{"formula": "Sr2MnCrO6", "sg": "C2/m", "xc": "ML-r²SCAN+U", "longitudinal sound velocity vL [km s⁻¹]": 7.2}
{"formula": "InIrSe3", "sg": "C2/m, no. 12", "xc": "ML-r²SCAN+rVV10", "longitudinal sound velocity vL [km s⁻¹]": 3.6}
{"formula": "LaBi2O5", "sg": "Pbam, no. 55", "xc": "ML-r²SCAN+U", "longitudinal sound velocity vL [km s⁻¹]": 4.3}
{"formula": "TmBiSi", "sg": "P-62m, no. 189", "xc": "ML-r2SCAN", "longitudinal sound velocity vL [km s⁻¹]": 3.6}
{"formula": "BaSc4Ti2SiS8", "sg": "P6/mmm, no. 191", "xc": "ML-r2SCAN", "longitudinal sound velocity vL [km s⁻¹]": 6.5}
{"formula": "Si3SnN4", "sg": "R-3m, no. 166", "xc": "ML-r2SCAN", "longitudinal sound velocity vL [km s⁻¹]": 7.1}
{"formula": "Y2RuRh3Si4", "sg": "P-4m2, no. 115", "xc": "ML-r2SCAN", "longitudinal sound velocity vL [km s⁻¹]": 6.4}
{"formula": "Ti2SiB2", "sg": "Cmmm, no. 65", "xc": "ML-r2SCAN", "longitudinal sound velocity vL [km s⁻¹]": 9.5}
{"formula": "La5Sb3", "sg": "P63/mcm, no. 193", "xc": "ML-r²SCAN+rVV10", "longitudinal sound velocity vL [km s⁻¹]": 3.8}
{"formula": "Gd2Ge2O7", "sg": "Fd-3m", "xc": "ML-r2SCAN", "longitudinal sound velocity vL [km s⁻¹]": 7.0}
{"formula": "Ta3CuNi2C", "sg": "Fd-3m, no. 227", "xc": "ML-r2SCAN", "longitudinal sound velocity vL [km s⁻¹]": 5.5}
{"formula": "SrAg3In4", "sg": "P4/mmm, no. 123", "xc": "ML-r2SCAN", "longitudinal sound velocity vL [km s⁻¹]": 3.3}
{"formula": "Ba2NiTeSn4", "sg": "Amm2, no. 38", "xc": "ML-r2SCAN", "longitudinal sound velocity vL [km s⁻¹]": 3.4}
{"formula": "Sr3RhSn3", "sg": "C2/m", "xc": "ML-r2SCAN", "longitudinal sound velocity vL [km s⁻¹]": 3.6}
{"formula": "CaCrO(AsO4)", "sg": "C2/c", "xc": "ML-r²SCAN+U", "longitudinal sound velocity vL [km s⁻¹]": 6.6}
{"formula": "Nb2V9ZnCu3Ru15", "sg": "Pmmn, no. 59", "xc": "ML-r2SCAN", "longitudinal sound velocity vL [km s⁻¹]": 6.4}
{"formula": "LuRh2Tl", "sg": "Fm-3m", "xc": "ML-r2SCAN", "longitudinal sound velocity vL [km s⁻¹]": 4.0}
{"formula": "ScFe3(BO3)4", "sg": "R32, no. 155", "xc": "ML-r²SCAN+U", "longitudinal sound velocity vL [km s⁻¹]": 8.6}
{"formula": "LaSc2Cu3B3Ir12", "sg": "Cmmm, no. 65", "xc": "ML-r2SCAN", "longitudinal sound velocity vL [km s⁻¹]": 4.9}
{"formula": "Cu7Zn", "sg": "Fm-3m, no. 225", "xc": "ML-r2SCAN", "longitudinal sound velocity vL [km s⁻¹]": 5.0}
{"formula": "ZnRh2SiS6", "sg": "P-31c, no. 163", "xc": "ML-r²SCAN+rVV10", "longitudinal sound velocity vL [km s⁻¹]": 5.0}
{"formula": "La2CuAu3Ga4", "sg": "P-4m2, no. 115", "xc": "ML-r2SCAN", "longitudinal sound velocity vL [km s⁻¹]": 3.8}
{"formula": "Cu3Ca13", "sg": "Amm2, no. 38", "xc": "ML-r2SCAN", "longitudinal sound velocity vL [km s⁻¹]": 4.1}
{"formula": "MnTa4O12", "sg": "P-1", "xc": "ML-r²SCAN+U", "longitudinal sound velocity vL [km s⁻¹]": 5.3}